Approximate values: calculated results with some random noise added.

If approximate HSE06 is used for a complex of F at the O position and La at the Hf position in monoclinic ordered Hf₀.₅Zr₀.₅O₂ (Pc, ordered arrangement of the alloy atoms) (remark: the host may rearrange around F_O–La_Hf(+2)), the resulting (+2/+1) double donor level above the valence band is about 0.1 eV.
Method: approximate HSE06; property: (+1/0) donor level above the valence band; structure: a complex of Hf at the Al position and an O monovacancy in rhombohedral perovskite LaAlO₃; value: 4.97 eV.
According to approximate PBE0, the (+2/+1) double donor level above the valence band for a complex of Ge at the Si position and N at the O position in alpha-quartz SiO₂ equals 0.93 eV.
The value we adopt for the approximate PBE0 (+1/-1) transition level above the valence band of a complex of an O monovacancy and an interstitial H atom in monoclinic ordered Hf₀.₅Zr₀.₅O₂ (Pc, ordered arrangement of the alloy atoms) (remark: the atom fills the vacancy) is about 5.23 eV.
